Output of a DFT surrogate for possibly hypothetical materials (not simulated directly):

When Se in dilute solid solution in Ag (#194) is calculated with ML-r²SCAN, the solution energy relative to the elemental solute is 0.10 eV.
When Hf(0001) [P63/mmc]/CdGeAs2(110) [I-42d] is calculated with ML-r2SCAN+rVV10 with HSE06 band edges (remark: this method failed a lab check), the electron barrier height is -0.12 eV.
When ZrB4 (#71) is calculated with ML-r²SCAN, the bulk modulus B is 228 GPa.
When amorphous Ge87Al7Zr6 oxide is calculated with ML-r2SCAN+rVV10 (remark: a learned potential made the glass), the elastic modulus (E) is 48.2 GPa.
We ran ML-r2SCAN with HSE06 band edges on substitutional platinum on the hafnium site in Hf2TeO6 (#162) (in the growth that favours it most) (remark: further charges may be stable) and found that its formation energy ΔEf with the Fermi level at the center of the bandgap is 0.90 eV.
We ran ML-r2SCAN+rVV10 on amorphous Cu46Si27Sn27 oxide (remark: a learned potential made the glass) and found that its gravimetric density is 4.88 g/cm³.
We ran ML-r²SCAN on Ti2ZrPb3O9(010) (#25) and found that its surface energy is 0.91 J m⁻².
We ran ML-r2SCAN+rVV10 on RbLaO2(10-14) [R-3m] grown on TlBiTe2(01-12) [R-3m], coincidence cell 3 (remark: this method failed a lab check) and found that its ideal work of separation is 0.42 J m⁻².
We ran ML-RPBE on Ru2Tm2Sb(11-1) (#15) and found that its RPBE-calculated carbon adsorption energy ΔE_C* is 1.61 eV.
We ran ML-r2SCAN+rVV10 with HSE06 band edges on Mo2C(010) [Pbcn]/CdF2(110) [Fm-3m] (remark: this method failed a lab check) and found that its electron barrier height is 0.13 eV.
When Hf2Ga3 on InGaP2(001) is calculated with ML-r²SCAN, the interface energy E_int is 0.38 J m⁻².
When Rh3PdGa4Be2Ba(201) (#123) is calculated with ML-r²SCAN, the surface energy is 1.24 J m⁻².